Estimates, from a fitted model

For each compound: ML-estimated volume per atom [Å³/atom]; ML-estimated characteristic Debye temperature [K]; ML-estimated rigidity modulus [GPa]
Ta₂Nd₃YbO₁₁ = 13.39 400 76
GaH₅In₅I₃N (P1̄, triclinic) = 23.8 160 10
BeBiBS4 = 19.65 260 20
Cs4CdBr6 = 40.3 110 6.3
KCaPO₄ = 13.62 480 35
NaYSb2H2CO7 = 13.21 320 23
FeCu₀.₈Cd₀.₂SeO = 16.30 260 27
FeLuS = 16.76 300 57